ML estimates for real and hypothetical materials (not simulated directly).

[ML-r2SCAN meta-GGA] HoMo15C8 (space group P1): bulk modulus = 285 GPa